{"formula": "Rb3CuO2F2", "sg": "Cmcm", "xc": "ML-DFT-HSE06", "electronic permittivity": 2.5}
{"formula": "MnOF", "sg": "P63mc", "xc": "ML-DFT-r2SCAN", "electronic permittivity by r2SCAN": 5.0}
{"formula": "Ca6Mg2MnS9", "sg": "P4/n", "xc": "ML-DFT-HSE06", "electronic permittivity": 4.8}
{"formula": "Ba2Sr3V5Bi5O25", "sg": "P21/c", "xc": "ML-DFT-r2SCAN", "electronic permittivity by r2SCAN": 4.2}